Neural-network predictions for materials that may not exist (not simulated directly):

ML-r2SCAN with HSE06 band edges run on Nb on a β-Ga2O3 (001) substrate (remark: this method failed a lab check) finished: Schottky barrier to the conduction band = 0.04 eV
ML-r2SCAN with HSE06 band edges run on MgIn on an AlGaN2 (0001) substrate (remark: this method failed a lab check) finished: Schottky barrier to the conduction band = 1.89 eV
ML-r2SCAN with HSE06 band edges run on SnP3 on a Si (001) substrate (remark: this method failed a lab check) finished: Schottky barrier to the conduction band = 0.23 eV
ML-r2SCAN with HSE06 band edges run on NbNi3 on a ZnSe (001) substrate (remark: this method failed a lab check) finished: Schottky barrier to the conduction band = 1.30 eV
ML-r2SCAN with HSE06 band edges run on Fe3Ga on ZnO(10-10) (remark: this method failed a lab check) finished: Schottky barrier to the conduction band = 0.00 eV
ML-r2SCAN with HSE06 band edges run on Mo5Si3 on a Ga2AsSb (001) substrate (remark: this method failed a lab check) finished: Schottky barrier to the conduction band = 0.16 eV
ML-r2SCAN with HSE06 band edges run on ScGa on a SiGe (110) substrate (remark: this method failed a lab check) finished: Schottky barrier to the conduction band = 0.51 eV
ML-r2SCAN with HSE06 band edges run on ScB2 on AlAs(110) (remark: this method failed a lab check) finished: Schottky barrier to the conduction band = 0.78 eV
ML-r2SCAN with HSE06 band edges run on Sn on an AlN (0001) substrate (remark: this method failed a lab check) finished: Schottky barrier to the conduction band = 2.10 eV
ML-r2SCAN with HSE06 band edges run on Zr3Au on a diamond (111) substrate (remark: this method failed a lab check) finished: Schottky barrier to the conduction band = 4.01 eV
ML-r2SCAN with HSE06 band edges run on VPt on InAlAs2(110) (remark: this method failed a lab check) finished: Schottky barrier to the conduction band = 0.55 eV
ML-r2SCAN with HSE06 band edges run on AuAl2 on a Si (001) substrate (remark: this method failed a lab check) finished: Schottky barrier to the conduction band = 0.68 eV
ML-r2SCAN with HSE06 band edges run on Rh2Ge on a Si (110) substrate (remark: this method failed a lab check) finished: Schottky barrier to the conduction band = 0.62 eV
ML-r2SCAN with HSE06 band edges run on TiCu2Al on a ZnO (000-1) substrate (remark: this method failed a lab check) finished: Schottky barrier to the conduction band = 0.21 eV
ML-r2SCAN with HSE06 band edges run on PdSi on a 6H-SiC (000-1) substrate (remark: this method failed a lab check) finished: Schottky barrier to the conduction band = 1.49 eV
ML-r2SCAN with HSE06 band edges run on Zr2Rh on a N-terminated diamond (001) substrate (remark: this method failed a lab check) finished: Schottky barrier to the conduction band = 3.59 eV